Estimated by a model fitted to DFT

Q: What does estimated r2SCAN+rVV10 give for SrCO3 (100) [Pnma] grown on AlPO4 (0001) [P3121]?
A: The work of separation is 1.37 J/m².

Q: What does estimated r2SCAN+rVV10 give for PtS (101) [P42/mmc] grown on OsSi (100) [P213]?
A: The work of separation is 2.3 J/m².

Task: estimate the estimated r2SCAN+rVV10 result for Fm-3m TbAs(100) on Pnma NiGe(011).
Answer: work of separation 1.33 J/m²

Task: estimate the estimated r2SCAN+rVV10 result for TiIr3 (100) [Pm-3m] grown on LaTaO4 (001) [P21/c] (remark: this method failed a lab check: work of separation).
Answer: work of separation 1.76 J/m²

Q: What does estimated r2SCAN+rVV10 give for W2B (001) [I4/mcm] grown on Al (100) [Fm-3m]?
A: The work of separation is 4.69 J/m².

Q: What does estimated r2SCAN+rVV10 give for TiN (001) bonded to molybdenum disilicide-structured WSi2 (101) (remark: this method has passed no lab check, and failed one on pairs that react)?
A: The work of separation is 1.82 J/m².

Task: estimate the estimated r2SCAN+rVV10 result for AlInP2 (100) [P-4m2] [zincblende (110)] grown on Tb2O2Te (103) [I4/mmm].
Answer: work of separation 1.01 J/m²

Q: What does estimated r2SCAN+rVV10 give for R-3m SrCN2(11-20) on Pmc21 ScAlN2(110) [wurtzite (10-10)]?
A: The work of separation is 1.33 J/m².